According to ML-r2SCAN+rVV10, monoclinic BiSe₂(100)/tetragonal ZnF₂(100), coincidence cell 3 (remark: this method failed a lab check) has a separation work of 0.5 J/m^2.
According to ML-r2SCAN+rVV10, tetragonal YB₄(110)/cubic SrO(100) (remark: this method failed a lab check) has a separation work of 1.8 J/m^2.
At the ML-r2SCAN+rVV10 level, cubic TiC(100)/rhombohedral KPrS₂(101̄4) (remark: this method failed a lab check) shows a separation work of 0.7 J/m^2.
According to ML-r2SCAN+rVV10, hexagonal VB₂(101̄1)/cubic Ge(110) (remark: this method failed a lab check) has a separation work of 1.9 J/m^2.
According to ML-r2SCAN+rVV10, cubic Al(111)/cubic Nb(110) (remark: this method failed a lab check) has a separation work of 3.7 J/m^2.
According to ML-r2SCAN+rVV10, orthorhombic GeF₂(101)/trigonal HfSe₂(0001) (remark: this method failed a lab check) has a separation work of 0.2 J/m^2.
According to ML-r2SCAN+rVV10, SiC(100) (F4̄3m)/hexagonal ZnO(112̄0), coincidence cell 2 (remark: this method failed a lab check) has a separation work of 3.4 J/m^2.
At the ML-r2SCAN+rVV10 level, cubic Mg₃NF₃(100)/cubic MgSe(100), coincidence cell 2 (remark: this method failed a lab check) shows a separation work of 0.8 J/m^2.
According to ML-r2SCAN+rVV10, rhombohedral Ni₃C(011̄2)/cubic ZnTe(110) (remark: this method failed a lab check) has a separation work of 2.0 J/m^2.
At the ML-r2SCAN+rVV10 level, P-3m1 Ta2C(01-11) on F-43m ZnSe(111)A (remark: this method failed a lab check) shows a separation work of 1.6 J/m^2.
According to ML-r2SCAN+rVV10, rhombohedral SrSn₂As₂(0001)/cubic CaS(100) (remark: this method failed a lab check) has a separation work of 0.4 J/m^2.
At the ML-r2SCAN+rVV10 level, Fd-3m YNi2(100) on P4/nmm BiOF(001) (remark: this method failed a lab check) shows a separation work of 2.0 J/m^2.
At the ML-r2SCAN+rVV10 level, tetragonal Mo₂N(101)/tetragonal Ba₂ZrO₄(001) (remark: this method failed a lab check) shows a separation work of 1.7 J/m^2.
At the ML-r2SCAN+rVV10 level, Fm-3m LiF(100) on I-42d CuInS2(110) (remark: this method failed a lab check) shows a separation work of 0.3 J/m^2.
According to ML-r2SCAN+rVV10, cubic Li₂Te(110)/cubic Sc₂O₃(110) (remark: this method failed a lab check) has a separation work of 0.8 J/m^2.
According to ML-r2SCAN+rVV10, I41/a SrMoO4(001) on Amm2 BaTiO3(100), fit 2 (remark: this method failed a lab check) has a separation work of 1.2 J/m^2.
According to ML-r2SCAN+rVV10, Pm-3m NdCd(100) on I4/mmm Ca4P2O(001) (remark: this method failed a lab check) has a separation work of 1.1 J/m^2.
According to ML-r2SCAN+rVV10, tetragonal HgCdTe₂(001) [zincblende (100)]/monoclinic TaON(100), coincidence cell 2 (remark: this method failed a lab check) has a separation work of 0.3 J/m^2.
At the ML-r2SCAN+rVV10 level, orthorhombic RuAs₂(101)/rhombohedral KPrS₂(101̄4) (remark: this method failed a lab check) shows a separation work of 0.9 J/m^2.
At the ML-r2SCAN+rVV10 level, cubic Li(110)/trigonal Ta₂N(112̄1̄) (remark: this method failed a lab check) shows a separation work of 2.1 J/m^2.
At the ML-r2SCAN+rVV10 level, cubic RbF(100)/hexagonal Ru(101̄0), coincidence cell 2 (remark: this method failed a lab check) shows a separation work of 0.7 J/m^2.
At the ML-r2SCAN+rVV10 level, cubic ZnFe₂O₄(100)/cubic AlAs(100) (remark: this method failed a lab check) shows a separation work of 3.0 J/m^2.
According to ML-r2SCAN+rVV10, Pnma LaYO3(100) on F-43m TaRuSb(100) (remark: this method failed a lab check) has a separation work of 1.8 J/m^2.
At the ML-r2SCAN+rVV10 level, monoclinic InNbO₄(110)/cubic In₂O₃(100) (remark: this method failed a lab check) shows a separation work of 1.8 J/m^2.